Formula; Space group; System; Functional; Remark; Result
I4/mmm Gd2BiO2(001) on Cc Cu2SiSe3(010); -; -; ML-r2SCAN+rVV10 with HSE06 band edges; "this method failed a lab check; 4f levels left out"; n-type barrier height 0.34 eV
Pb2OS; R-3m; (10-14) surface; ML-r2SCAN+rVV10; -; ionization energy 4.31 eV
Ge2S14Ta9Te12W2; Pmc21, No. 26; -; ML-r2SCAN+rVV10; -; formation energy from the elements -0.74 eV atom⁻¹
Ge0.5Si0.5/Zn0.5Mg0.5Se0.625Te0.375 heterojunction on a (110) Ge substrate; -; -; ML-HSE06+SOC; this method failed a lab check; CBM of Zn0.5Mg0.5Se0.625Te0.375 relative to Si0.5Ge0.5 0.30 eV
Bi2O2Ra2S3; C2/m, No. 12; -; ML-DFT-r2SCAN; without LO-TO splitting; top zone-centre optical mode 553 1/cm
CuFeB metallic glass (atomic ratio Cu:Fe:B = 67:13:20); -; -; ML-DFT-r2SCAN; "a learned potential made the glass; the modulus is about 15% above a fully relaxed glass's"; elastic modulus 110 GPa
C6H9N7O3; P-1, No. 2; -; ML-DFT-r2SCAN; -; isotopically pure average lattice thermal conductivity at 300 K (r2SCAN, BTE) 1.85 W/m-K
YZn on top of diamond (110); -; -; ML-DFT-r2SCAN; -; interface energy E_int 3.18 J/m²
P-3m1 HfTe2 (0001) on top of P-3m1 SrZn2As2 (0001); -; -; ML-r2SCAN+rVV10 with HSE06 band edges; this method failed a lab check; n-type barrier height 1.21 eV
GdNd2OSc2Si; C2/m, No. 12; (11-1) facet; an ML model of the study of adsorption in HSE06 (starting from r2SCAN's structures); -; NH3 adsorption energy (HSE06) -1.07 eV
LiAlSiO4; I-4; -; ML-DD-r2SCANH; -; estimated E_gap 9.99 eV
magnesium zirconium arsenide Mg2ZrAs; I4/mmm, No. 139; -; ML-DFT-r2SCAN; -; formation energy from the elements -0.50 eV atom⁻¹